Neural-network predictions for known or invented materials (not simulated directly).

compound & space group & functional & estimated band gap [eV] \\
\hline
Y4ZnCdGe4Se3S3 & No. 156 & ML-HSE06 & 0.59 \\
SrZn2Ti8O19 & P1 & ML-HSE06 & 4.34 \\
CsAuTlIn3 & P4/mmm & ML-HSE06 with spin-orbit coupling & 0.00 \\
Cs3GaAs2 & No. 14 & ML-HSE06 & 1.50 \\